README: all listed values are machine-learned estimates of what the stated method would give and should not be cited as calculations or measurements. Some random noise has been added.

Entry for a complex of Cl occupying one O site and one Pt atom in place of a host Ce atom at nearest-neighbour separation in fluorite CeO2 (remark: all defects neutral): surrogate HSE06 defect-defect binding energy = 2.3 eV.
For a defect pair in SnO (P4/nmm) with H on the O sublattice next to the W_i defect, surrogate HSE06 gives the neutral-pair binding energy (positive when the pair is more stable than its separate neutral parts) as 0.1 eV.
We consider the Cu interstitial and the Ni_i defect in adjacent positions in the bulk 2H-MoS2 lattice, for which the surrogate HSE06 binding energy (drop in energy from two distant neutral defects to one neutral pair) is about 0.28 eV.
The short answer is that the surrogate HSE06 defect-pair binding energy (all species neutral, positive for attraction) for anatase TiO2 containing one As atom in place of a host Ti atom and the B interstitial as nearest neighbours is 1.4 eV.
Surrogate HSE06 | the S_O substitutional defect next to one Ca atom in place of a host Al atom in Al2O3 (C2/m) | pair dissociation energy (energy needed to split the neutral pair into isolated neutral defects) | about 0.1 eV
Within the surrogate HSE06 approximation, the pair stabilization energy (energy saved by combining two neutral defects into a neutral complex) for the nearest-neighbour pair of a single Mg atom replacing Sn and the Ti_Sn substitutional defect in SnO2 (P42/mnm) takes the value 0.4 eV.
The surrogate HSE06 value of the binding energy (drop in energy from two distant neutral defects to one neutral pair) for a complex of an interstitial H atom and one N atom in place of a host O atom at nearest-neighbour separation in rock-salt MgO is about 5.3 eV.
The binding energy (energy released when two neutral defects form a neutral pair) that surrogate HSE06 assigns to one Bi atom in place of a host O atom and vanadium at an interstitial site side by side in zircon, ZrSiO4 is 3.41 eV.
For a defect pair in Hf0.5Zr0.5O2 in hafnia's polar orthorhombic form, with Hf and Zr in alternate (001) planes with a single Fe interstitial next to a single Cd atom replacing Zr, we find the surrogate HSE06 pair binding energy (neutral charge states, negative if unbound) to be 5.43 eV.
With surrogate HSE06, the neutral complex binding energy for a complex of an interstitial Fe atom and Y on the Be sublattice at nearest-neighbour separation in wurtzite BeO is -0.2 eV.
The short answer is that the surrogate HSE06 pair binding energy (neutral charge states, negative if unbound) for the nearest-neighbour pair of the Nb interstitial and interstitial Nb in GaN is 2.48 eV.
The defect-defect binding energy obtained with surrogate HSE06 for one Si atom in place of a host Sn atom with one Se atom in place of a host O atom as its nearest neighbour in SnO2 (remark: all defects neutral) is about 1.0 eV.
Density functional theory with surrogate HSE06 puts the binding energy (drop in energy from two distant neutral defects to one neutral pair) for one C atom in place of a host W atom as a nearest neighbour of Pd occupying one W site in bulk 2H-WS2 at 1.2 eV.
For the complex binding energy (sum of the two neutral formation energies minus that of the neutral pair) for a defect pair in GeO2 (P42/mnm) with the Co_Ge substitutional defect next to the N-on-O substitution, the surrogate HSE06 value is 1.0 eV.
For a complex of an extra Mo atom between lattice sites and the F_i defect at nearest-neighbour separation in CeO2 (Fm-3m), surrogate HSE06 gives the pair binding energy (energy of the isolated neutral defects minus that of the neutral pair) as 2.6 eV.
